Calculated results with some random noise added

In on Ga's site next to Li on Ga's site in β-Ga2O3 was studied in approximate HSE06 (remark: the host may rearrange around In_Ga–Li_Ga(+2); the host may rearrange around In_Ga–Li_Ga(+1)), where its +2/+1 charge-state transition energy above the VBM equals 0.87 eV.

A nearest-neighbor pair of a Si vacancy and a P_C substitution in 4H-SiC was studied in approximate HSE06 (remark: P_C–v_Si(-1) can rearrange into a lower defect; P_C–v_Si can rearrange into a lower defect; v_Si can rearrange into a lower defect), where its binding energy of the pair in charge state -1 equals 2.94 eV.

Interstitial O diffusion in CaF2 (Fm-3m) (fluorite-type, charge 0) was studied in approximate r2SCAN, where its hopping barrier for long-range diffusion (in all three dimensions) equals 0.29 eV.

Within approximate HSE06, a complex of a single O vacancy and Sr at a site normally held by Hf at nearest-neighbour separation in HfO2 (Pca21) is found to have a position of the -2/-4 level above the VBM of 5.78 eV.

Within approximate r2SCAN, the 0 state of Ge atom at an interstitial site in bixbyite Sc2O3 is found to have an activation energy for migration (in all three dimensions) of 1.64 eV.

Within approximate r2SCAN, Ar_i^0 in Al2O3 (R-3c) (corundum) (remark: The lowest form's or the saddle's largest moves, in the smaller cell and then in HSE06, add up to over 0.8 Å, so HSE06's value is less sure) is found to have an activation energy for migration (within the (0 0 1) plane) of 0.95 eV.

Within approximate HSE06, In on Si's site next to interstitial Ni in diamond cubic Si (Fd-3m) is found to have an energy lowering upon pairing, In_Si(0) + Ni_i(0) → In_Si–Ni_i(0) of 0.89 eV.

The 0 state of Cr in interstitial configuration in AlN (P63mc) (wurtzite) was studied in approximate HSE06 (remark: At the highest saddle the closed shell isn't the lowest electronic state; If the spin changes on the way, to 4 unpaired electrons, the barrier in r2SCAN could be as low as 1.31 eV; If the spin changes on the way, to 4 unpaired electrons, the barrier in HSE06 could be as low as 1.23 eV; If the spin changes on the way, to 2 unpaired electrons, the barrier in r2SCAN in the smaller cell could be as low as 1.58 eV), where its migration barrier (within the (0 0 1) plane) equals 3.27 eV.

The 0 state of Sn_Zn–V_Zn pair in ZnS (F-43m) (zinc-blende) was studied in approximate r2SCAN, where its migration barrier (in all three dimensions) equals 1.58 eV.

A nearest-neighbor pair of an O vacancy and the La vacancy in hexagonal La2O3 was studied in approximate HSE06, where its binding energy (attraction positive) for v_La(-3) + v_O(+2) → v_La–v_O(-1) equals 1.39 eV.

An O atom occupying a N site beside a Hf_Si substitution in β-Si3N4 was studied in approximate HSE06 (remark: some electrons of Hf_Si(-2) may be the host's own; the host may rearrange around O_N(-3); some electrons of O_N(-3) may be the host's own), where its binding energy (positive if they attract) (Fermi level at the conduction band's bottom) equals 1.08 eV.

Within approximate HSE06, a complex of W substituting for Hf and the C-on-O substitution at nearest-neighbour separation in HfZrO4 (Pc) (an ordered alloy) (remark: the host may rearrange around C_O–W_Hf(+8); C_O–W_Hf(+8) may not be converged; the host may rearrange around C_O–W_Hf(+6); C_O–W_Hf(+6) may not be converged) is found to have a thermodynamic +8/+6 level above the valence band of 1.55 eV.

Within approximate HSE06, a complex of an In_Sn substitution and In in place of one Sn atom in rutile SnO2 is found to have a 0/-1 level, VBM-referenced of 0.82 eV.

Within approximate HSE06, the Mg_Ga-F_i complex in wurtzite GaN (remark: Mg_Ga–F_i can rearrange into a lower defect; F_i can rearrange into a lower defect) is found to have an association energy for Mg_Ga(-1) + F_i(-1) → Mg_Ga–F_i(-2) of 0.09 eV.

N replacing an O atom beside substitutional C on the O sublattice in α-quartz SiO2 was studied in approximate HSE06 (remark: C_O–N_O(-1) has rearranged away from the named sites; C_O–N_O(-1) may not be converged), where its thermodynamic charge transition level (0/-1) from the valence band equals 5.36 eV.

A vacant O site and a single N atom replacing O on neighbouring sites in zircon (ZrSiO4) was studied in approximate HSE06 (remark: N_O–v_O(+1) has rearranged away from the named sites), where its E(+2/+1) − E_VBM equals 1.94 eV.